MgZn2Ga8Mo9As12Rh6 (P3) was studied in ML-r²SCAN, where its ω_p equals 1.83 eV. Within ML-r2SCAN+rVV10, As2 Pd1 Sr2 (C2/m) is found to have an ω_p of 2.33 eV. Within ML-r²SCAN, Ca3 Ge3 Tl2 (Cmcm) is found to have an ω_p of 2.46 eV. Ga35 Mn5 Pt4 Sn1 Y7 (P4/mmm) was studied in ML-r²SCAN, where its ω_p equals 2.75 eV. Am2 As1 Ir2 O2 P1 (Pnma) was studied in ML-r²SCAN, where its ω_p equals 1.53 eV. C1 S4 Sc5 (C2/m) was studied in ML-r²SCAN, where its ω_p equals 4.00 eV. Ag1 Ca2 La7 (P-4m2) was studied in ML-r²SCAN, where its ω_p equals 1.96 eV. Al4 Cu3 Pd10 V1 (P4/mmm) was studied in ML-r²SCAN, where its ω_p equals 3.26 eV. Within ML-r²SCAN, YRhCuGe2 (P4/nmm) is found to have an ω_p of 4.70 eV. Cr3 Mo4 (P6/mmm) was studied in ML-r²SCAN, where its ω_p equals 4.13 eV. Y2Sc4Ti3In9Au6 (C222) was studied in ML-r²SCAN, where its ω_p equals 2.08 eV. Ca4 Mg2 Na1 Pd7 (P21/m) was studied in ML-r²SCAN, where its ω_p equals 4.00 eV. Li5Cu7 (C2/m) was studied in ML-r²SCAN, where its ω_p equals 6.33 eV. In4 Ni2 Sr1 Y1 (Amm2) was studied in ML-r²SCAN, where its ω_p equals 3.84 eV. Eu1 La3 Te2 (I4/mmm) was studied in ML-r2SCAN+rVV10, where its ω_p equals 2.59 eV. Within ML-r²SCAN, BaTi5As7 (Cmcm) is found to have an ω_p of 2.02 eV.